Estimates, from a fitted model

Columns: ML-estimated volume per atom [Å³]; ML-estimated Debye θ [K]
tantalum chloride Ta₃Cl₇: 22.5, 190
TlGaF4: 14.76, 250
Na₂P₂WO₉: 13.01, 380
iron rhenium oxide Fe₆ReO₁₂: 10.64, 500
Nb0.86CoP0.02Sb0.98: 17.57, 370
C₇H₅Cl₆OBi: 16.87, 170
CuH₆IC₂: 12.61, 210
rubidium tin lead bromide RbSn₀.₆₈Pb₁.₃₂Br₅: 33.0, 120
Cs2CdAlF7: 16.88, 270
HMg₂As₃O₁₀: 11.49, 470
NaCdPSe₄: 26.7, 170
SrMgNb2O7: 12.61, 450
K2Si3PdO9: 14.09, 440
iron lead fluoride Fe₂Pb₃F₁₂: 14.44, 250
NaMo2AuO8: 13.85, 270
Na₀.₃Li₀.₇SO₃F: 13.21, 320
BaCoH₃CNiCl₅: 18.43, 220
BaH₄I₂O₈: 13.58, 230
intermetallic LuCu: 19.45, 250
Li2Dy3Si3: 20.5, 370
PSe₂NaF₁₀: 15.09, 230
NaLaSe₂O₈: 13.70, 350
Rb2VAg5S5Se: 24.6, 170
rubidium tantalum copper selenide Rb₃Ta₂CuSe₁₂: 29.1, 150